# Approximate values from a learned model (not first-principles results)

When KSb0.75Ta0.25O3/KNb0.75Ta0.25O3 grown on LaScO3(001) is calculated with an ML model of a dielectric-dependent hybrid + spin-orbit coupling (remark: this method failed a lab check), the conduction-band offset (second layer minus the first layer) is 0.61 eV.
We ran an ML model of a dielectric-dependent hybrid + spin-orbit coupling on CaHf0.5Ti0.5O3/Y0.5Bi0.5Al0.25Lu0.75O3 on GdScO3(001) (remark: this method failed a lab check) and found that its conduction-band offset (second layer minus the first layer) is 0.60 eV.
We ran an ML model of a dielectric-dependent hybrid + spin-orbit coupling on β-AlGa0.75In0.25O3/β-AlGa0.5In0.5O3 grown on β-Al0.5Ga1.5O3(−201) (remark: this method failed a lab check) and found that its conduction-band offset (second layer minus the first layer) is -0.38 eV.
We ran an ML model of a dielectric-dependent hybrid + spin-orbit coupling on β-Ga1.75In0.25O3/β-In0.5Al1.5O3 grown on β-Al0.5In0.5GaO3(001) (remark: this method failed a lab check) and found that its conduction-band offset (second layer minus the first layer) is 0.94 eV.
When PbTiO3/AgSbO3 grown on LaInO3(001) is calculated with an ML model of a dielectric-dependent hybrid + spin-orbit coupling (remark: this method failed a lab check), the conduction-band offset (second layer minus the first layer) is -1.79 eV.
When Ca0.5Pb0.5Zr0.5Hf0.5O3/SrSnO3 grown on BaHf0.25Ti0.75O3(001) is calculated with an ML model of a dielectric-dependent hybrid + spin-orbit coupling (remark: this method failed a lab check), the conduction-band offset (second layer minus the first layer) is -1.88 eV.
When β-Al0.75In0.5Ga0.75O3/β-In0.25Al0.75GaO3 grown on β-AlGaO3(−201) is calculated with an ML model of a dielectric-dependent hybrid + spin-orbit coupling (remark: this method failed a lab check), the conduction-band offset (second layer minus the first layer) is 0.39 eV.
When PbTi0.25Hf0.75O3/LaScO3 grown on SrHf0.25Ti0.75O3(001) is calculated with an ML model of a dielectric-dependent hybrid + spin-orbit coupling (remark: this method failed a lab check), the conduction-band offset (second layer minus the first layer) is 2.15 eV.
We ran an ML model of a dielectric-dependent hybrid + spin-orbit coupling on LaAlO3/AgSbO3 grown on PrScO3(001) (remark: this method failed a lab check) and found that its conduction-band offset (second layer minus the first layer) is -3.52 eV.
When SrZr0.5Ti0.5O3/BaTi0.75Ge0.25O3 on SrZr0.75Hf0.25O3(001) is calculated with an ML model of a dielectric-dependent hybrid + spin-orbit coupling (remark: this method failed a lab check), the conduction-band offset (second layer minus the first layer) is -0.87 eV.
When β-Al0.25In0.5Ga1.25O3/β-Al1.25In0.25Ga0.5O3 grown on β-Ga2O3(001) is calculated with an ML model of a dielectric-dependent hybrid + spin-orbit coupling (remark: this method failed a lab check), the conduction-band offset (second layer minus the first layer) is 0.85 eV.
We ran an ML model of a dielectric-dependent hybrid + spin-orbit coupling on Ba0.5Sr0.5Zr0.25Sn0.75O3/KNbO3 grown on SrTiO3(001) (remark: this method failed a lab check) and found that its conduction-band offset (second layer minus the first layer) is -2.10 eV.
When SrZrO3/CaHfO3 on BaTiO3(001) is calculated with an ML model of a dielectric-dependent hybrid + spin-orbit coupling (remark: this method failed a lab check), the conduction-band offset (second layer minus the first layer) is 0.86 eV.
When β-AlGa0.75In0.25O3/β-AlGaO3 grown on β-Al0.5Ga1.5O3(010) is calculated with an ML model of a dielectric-dependent hybrid + spin-orbit coupling (remark: this method failed a lab check), the conduction-band offset (second layer minus the first layer) is 0.51 eV.
When BiAl0.5Sc0.5O3/AgTaO3 on KNbO3(001) is calculated with an ML model of a dielectric-dependent hybrid + spin-orbit coupling (remark: this method failed a lab check), the conduction-band offset (second layer minus the first layer) is -0.04 eV.
We ran an ML model of a dielectric-dependent hybrid + spin-orbit coupling on Ag0.5Na0.5TaO3/KTaO3 grown on LaSc0.75In0.25O3(001) (remark: this method failed a lab check) and found that its conduction-band offset (second layer minus the first layer) is -0.22 eV.
When PbTiO3/BaSnO3 grown on NaSbO3(001) is calculated with an ML model of a dielectric-dependent hybrid + spin-orbit coupling (remark: this method failed a lab check), the conduction-band offset (second layer minus the first layer) is -0.32 eV.
When KTaO3/AgSb0.75Ta0.25O3 grown on PrScO3(001) is calculated with an ML model of a dielectric-dependent hybrid + spin-orbit coupling (remark: this method failed a lab check), the conduction-band offset (second layer minus the first layer) is -1.10 eV.
We ran an ML model of a dielectric-dependent hybrid + spin-orbit coupling on SrZr0.5Ti0.5O3/KTa0.5Sb0.5O3 on SrTiO3(001) (remark: this method failed a lab check) and found that its conduction-band offset (second layer minus the first layer) is 0.28 eV.
We ran an ML model of a dielectric-dependent hybrid + spin-orbit coupling on β-Al1.5In0.25Ga0.25O3/β-Al0.75In0.5Ga0.75O3 grown on β-Ga2O3(001) (remark: this method failed a lab check) and found that its conduction-band offset (second layer minus the first layer) is -0.81 eV.
When Ca0.5Ba0.5HfO3/LaScO3 grown on PrScO3(001) is calculated with an ML model of a dielectric-dependent hybrid + spin-orbit coupling (remark: this method failed a lab check), the conduction-band offset (second layer minus the first layer) is 0.71 eV.
We ran an ML model of a dielectric-dependent hybrid + spin-orbit coupling on β-In0.5Al0.5GaO3/β-AlGa0.5In0.5O3 grown on β-Al1.5In0.5O3(001) (remark: this method failed a lab check) and found that its conduction-band offset (second layer minus the first layer) is 0.16 eV.
When LaSc0.75Al0.25O3/AgNbO3 grown on SrTiO3(001) is calculated with an ML model of a dielectric-dependent hybrid + spin-orbit coupling (remark: this method failed a lab check), the conduction-band offset (second layer minus the first layer) is -3.35 eV.
We ran an ML model of a dielectric-dependent hybrid + spin-orbit coupling on KNbO3/Ba0.5Sr0.5Sn0.25Ti0.75O3 grown on SrZr0.25Hf0.75O3(001) (remark: this method failed a lab check) and found that its conduction-band offset (second layer minus the first layer) is 0.54 eV.
When β-Al0.25In0.5Ga1.25O3/β-Ga0.5Al1.5O3 grown on β-Ga2O3(−201) is calculated with an ML model of a dielectric-dependent hybrid + spin-orbit coupling (remark: this method failed a lab check), the conduction-band offset (second layer minus the first layer) is 1.25 eV.
We ran an ML model of a dielectric-dependent hybrid + spin-orbit coupling on Ba0.5Pb0.5TiO3/PbTiO3 on Ba0.5Pb0.5Zr0.5Ge0.5O3(001) (remark: this method failed a lab check) and found that its conduction-band offset (second layer minus the first layer) is 0.08 eV.
We ran an ML model of a dielectric-dependent hybrid + spin-orbit coupling on β-Al0.75In0.5Ga0.75O3/β-Ga0.75Al1.25O3 grown on β-InYO3(010) (remark: this method failed a lab check) and found that its conduction-band offset (second layer minus the first layer) is 1.06 eV.
When Pb0.5Sr0.5HfO3/PbTi0.25Hf0.75O3 grown on KTaO3(001) is calculated with an ML model of a dielectric-dependent hybrid + spin-orbit coupling (remark: this method failed a lab check), the conduction-band offset (second layer minus the first layer) is -0.74 eV.
When Sr0.5Pb0.5Sn0.75Ti0.25O3/SrHfO3 grown on BiScO3(001) is calculated with an ML model of a dielectric-dependent hybrid + spin-orbit coupling (remark: this method failed a lab check), the conduction-band offset (second layer minus the first layer) is 1.37 eV.
When La0.5Bi0.5Ga0.5Sc0.5O3/PbHfO3 grown on PbTiO3(001) is calculated with an ML model of a dielectric-dependent hybrid + spin-orbit coupling (remark: this method failed a lab check), the conduction-band offset (second layer minus the first layer) is -0.57 eV.
When LaScO3/LaIn0.25Ga0.75O3 grown on La0.5Bi0.5InO3(001) is calculated with an ML model of a dielectric-dependent hybrid + spin-orbit coupling (remark: this method failed a lab check), the conduction-band offset (second layer minus the first layer) is -1.03 eV.
When PbSnO3/CaZr0.25Sn0.75O3 on SrTiO3(001) is calculated with an ML model of a dielectric-dependent hybrid + spin-orbit coupling (remark: this method failed a lab check), the conduction-band offset (second layer minus the first layer) is 1.46 eV.